Values estimated by a neural network (not simulated directly)

crystal & symmetry & case & theory & remark & result \\
\hline
MnSiSb$_{4}$P$_{2}$Pt$_{2}$Se$_{8}$ & Pca2$_{1}$, orthorhombic & Se self-interstitial (Se$_{\mathrm{i}}$), in the growth that favours it most & ML-r2SCAN+rVV10 with HSE06 band edges & further charges may be stable & formation energy for E$_{F}$ in the middle of the band gap 1.89 eV \\
CoGaAl$_{2}$O$_{6}$ & Pc, monoclinic & H interstitial (H$_{\mathrm{i}}$) & an ML model of the study of a defect (r2SCAN, against HSE06's band edges) & further charges may be stable & ΔH$_{f}$ of the defect at E$_{F}$ = E$_{VBM}$ + E$_{g}$/2 in its most favorable growth limit 0.90 eV \\
TiS$_{3}$ & P2$_{1}$/m, monoclinic & As atom occupying a S lattice site (As$_{\mathrm{S}}$), in the growth that favours it most & ML-r2SCAN+rVV10 with HSE06 band edges & further charges may be stable & formation energy for E$_{F}$ in the middle of the band gap 1.78 eV \\
In3AlSb4 & P-43m & In on Al's site, in the growth that favours it most & ML-r2SCAN+rVV10 with HSE06 band edges & further charges may be stable & formation energy for E$_{F}$ in the middle of the band gap -0.05 eV \\